Machine-learning estimates, not calculations

Task: estimate the ML-predicted r2SCAN+rVV10 result for a fcc Cu (100)/orthorhombic V6Si5 (011) junction.
Answer: work of separation 3.02 J/m²

Task: estimate the ML-predicted r2SCAN+rVV10 result for a hexagonal V2AlC (0001)/hexagonal ZnS (0001)A junction (remark: this method failed a lab check: work of separation).
Answer: work of separation 2.09 J/m²

Q: What does ML-predicted r2SCAN+rVV10 give for R-3m RbTbSe2(10-11) on I4/mmm La2O2Te(102)?
A: The work of separation is 0.69 J/m².

Task: estimate the ML-predicted r2SCAN+rVV10 result for a fluorite-type PrH2 (110)/monoclinic La2Si2O7 (011) junction (remark: this method failed a lab check: work of separation).
Answer: work of separation 1.23 J/m²